{"formula": "Al0.375Ga0.625As0.8125Sb0.1875/gallium phosphide heterojunction grown on GaAs(001)", "xc": "ML-HSE06 + SOC", "remark": "this method failed a lab check", "Ev(first layer) - Ev(second layer) [eV]": 0.41}
{"formula": "In0.625Al0.375P/In0.625Al0.1875Ga0.1875As0.75Sb0.25 heterojunction grown on InAs(001)", "xc": "ML-HSE06 + SOC", "remark": "this method failed a lab check", "Ev(first layer) - Ev(second layer) [eV]": -0.43}
{"formula": "Al0.9375Ga0.0625P/Al0.375Ga0.625As0.3125P0.6875 heterojunction grown on GaAs(001)", "xc": "ML-HSE06 + SOC", "remark": "this method failed a lab check", "Ev(first layer) - Ev(second layer) [eV]": -0.46}
{"formula": "germanium/Si0.46875Ge0.53125 heterojunction grown on Si(110)", "xc": "ML-HSE06 + SOC", "remark": "this method failed a lab check", "Ev(first layer) - Ev(second layer) [eV]": 0.53}
{"formula": "In0.125Ga0.875P/gallium phosphide heterojunction grown on Ge(110)", "xc": "ML-HSE06 + SOC", "remark": "this method failed a lab check", "Ev(first layer) - Ev(second layer) [eV]": -0.04}
{"formula": "Zn0.875Mg0.125S0.0625Se0.9375/In0.5Al0.5P heterojunction grown on GaAs(001)", "xc": "ML-HSE06 + SOC", "remark": "this method failed a lab check", "Ev(first layer) - Ev(second layer) [eV]": -0.30}
{"formula": "ZnSe0.6875Te0.3125/Al0.6875Ga0.3125P heterojunction grown on GaAs0.6875P0.3125(001)", "xc": "ML-HSE06 + SOC", "remark": "this method failed a lab check", "Ev(first layer) - Ev(second layer) [eV]": 0.48}
{"formula": "In0.625Ga0.375As0.0625P0.9375/In0.0625Al0.25Ga0.6875P heterojunction grown on InP(001)", "xc": "ML-HSE06 + SOC", "remark": "this method failed a lab check", "Ev(first layer) - Ev(second layer) [eV]": -0.10}
{"formula": "GaAs0.625P0.375/Al0.125Ga0.875As0.8125Sb0.1875 heterojunction grown on GaAs(110)", "xc": "ML-HSE06 + SOC", "remark": "this method failed a lab check", "Ev(first layer) - Ev(second layer) [eV]": -0.37}
{"formula": "germanium/In0.25Al0.6875Ga0.0625As heterojunction grown on InP(001)", "xc": "ML-HSE06 + SOC", "remark": "this method failed a lab check", "Ev(first layer) - Ev(second layer) [eV]": 0.98}
{"formula": "Al0.5625Ga0.4375As0.9375Sb0.0625/In0.5Al0.5As heterojunction grown on InP(001)", "xc": "ML-HSE06 + SOC", "remark": "this method failed a lab check", "Ev(first layer) - Ev(second layer) [eV]": 0.21}
{"formula": "GaAs0.9375P0.0625/Al0.1875Ga0.8125As heterojunction grown on GaAs(110)", "xc": "ML-HSE06 + SOC", "remark": "this method failed a lab check", "Ev(first layer) - Ev(second layer) [eV]": 0.08}
{"formula": "gallium antimonide/In0.25Al0.75As0.375Sb0.625 heterojunction grown on GaSb(001)", "xc": "ML-HSE06 + SOC", "remark": "this method failed a lab check", "Ev(first layer) - Ev(second layer) [eV]": 0.50}
{"formula": "GaAs0.3125Sb0.6875/InP on CdSe(001)", "xc": "ML-HSE06 + SOC", "remark": "this method failed a lab check", "Ev(first layer) - Ev(second layer) [eV]": 0.79}
{"formula": "Al0.5Ga0.5As/Hg0.1875Zn0.375Mg0.4375S on Si(001)", "xc": "ML-HSE06 + SOC", "remark": "this method failed a lab check", "Ev(first layer) - Ev(second layer) [eV]": 1.54}
{"formula": "Hg0.625Zn0.375S/Zn0.3125Mg0.6875S0.5Se0.5 heterojunction grown on GaSb(001)", "xc": "ML-HSE06 + SOC", "remark": "this method failed a lab check", "Ev(first layer) - Ev(second layer) [eV]": 0.61}
{"formula": "In0.3125Ga0.6875As0.25P0.75/In0.1875Al0.375Ga0.4375As heterojunction grown on GaAs(110)", "xc": "ML-HSE06 + SOC", "remark": "this method failed a lab check", "Ev(first layer) - Ev(second layer) [eV]": -0.21}
{"formula": "GaAs0.5P0.5/GaAs0.4375P0.5625 on GaAs(001)", "xc": "ML-HSE06 + SOC", "remark": "this method failed a lab check", "Ev(first layer) - Ev(second layer) [eV]": 0.01}
{"formula": "GaP0.5Sb0.5/In0.4375Ga0.5625As0.75Sb0.25 heterojunction grown on AlP0.8125Sb0.1875(110)", "xc": "ML-HSE06 + SOC", "remark": "this method failed a lab check", "Ev(first layer) - Ev(second layer) [eV]": -0.20}
{"formula": "In0.25Ga0.75As0.875Sb0.125/In0.75Ga0.25As0.4375P0.5625 heterojunction grown on InP(001)", "xc": "ML-HSE06 + SOC", "remark": "this method failed a lab check", "Ev(first layer) - Ev(second layer) [eV]": 0.39}
{"formula": "In0.125Al0.5625Ga0.3125As/aluminum phosphide heterojunction grown on GaAs(001)", "xc": "ML-HSE06 + SOC", "remark": "this method failed a lab check", "Ev(first layer) - Ev(second layer) [eV]": 0.66}
{"formula": "Ge0.96875Sn0.03125/AlP0.6875As0.3125 heterojunction grown on Zn0.6875Mg0.3125Se(001)", "xc": "ML-HSE06 + SOC", "remark": "this method failed a lab check", "Ev(first layer) - Ev(second layer) [eV]": 1.35}
{"formula": "AlAs0.9375P0.0625/In0.75Al0.25P heterojunction grown on GaAs(001)", "xc": "ML-HSE06 + SOC", "remark": "this method failed a lab check", "Ev(first layer) - Ev(second layer) [eV]": -0.05}
{"formula": "MgS0.9375Se0.0625/In0.5625Al0.3125Ga0.125P heterojunction grown on GaAs(001)", "xc": "ML-HSE06 + SOC", "remark": "this method failed a lab check", "Ev(first layer) - Ev(second layer) [eV]": -1.88}